Estimated by a model fitted to DFT

ML-predicted HSE06 predicts that a nearest-neighbor pair of the O vacancy and Ga substituting for O in monoclinic ZrO2 has a binding energy of the pair in charge state -1 of 1.61 eV.

surrogate HSE06 predicts that Be occupying one B site as a nearest neighbour of Fe occupying one B site in h-BN has a binding energy for all-neutral constituents of 1.44 eV.

ML-HSE06 predicts that Be on Si's site next to interstitial Mn in SiGe, ordered as zinc blende (the real alloy is random) has a binding energy (positive if they attract) (Be_Si(-2) + Mn_i(+2) → Be_Si–Mn_i(0)) of 1.69 eV.

ML-estimated HSE06 gives P substituting for N paired with Zn substituting for Al in w-AlN a fixed-charge binding energy for P_N(+3) + Zn_Al(+1) → P_N–Zn_Al(+4) of 3.04 eV.

ML-estimated HSE06 predicts that the As_O-C_O complex in β-Ga2O3 has an equilibrium binding energy at the host's own trapped hole's level of -3.8 eV.

ML-predicted hybrid DFT (HSE06) predicts that a complex of a substitutional vanadium dopant and a substitutional Be dopant in diamond (C) has a binding energy (positive if they attract) (Fermi level at the valence band's top) of 3.75 eV.

estimated HSE06 gives Cu at a Ga site next to P in place of one Ga atom in zinc-blende GaAs a binding energy for E_F pinned at the valence band's top of 0.6 eV.

estimated HSE06 gives one Zr atom in place of a host Si atom immediately neighbouring the Al_Hf substitutional defect in hafnon, HfSiO4 a pair binding energy at total charge -1 of 0.49 eV.

surrogate HSE06 predicts that Ag on Hf's site next to Sc on Hf's site in polar orthorhombic HfO2 has a charge-conserving binding energy for Ag_Hf(0) + Sc_Hf(0) → Ag_Hf–Sc_Hf(0) of 0.76 eV.

ML-estimated HSE06 gives substitutional Y on the Ga sublattice paired with a Ga vacancy in wurtzite GaN a binding energy (positive if they attract) (between neutral defects) of 0.57 eV.

estimated HSE06 gives a nearest-neighbor pair of silicon substituting for zinc and arsenic in place of one tellurium atom in zinc-blende ZnTe a binding energy of the -1 complex of 0.5 eV.

estimated HSE06 gives B on In's site next to interstitial Li in zinc-blende InP (space group F-43m) a pair binding energy for a Fermi level at the valence band's top of 0.02 eV.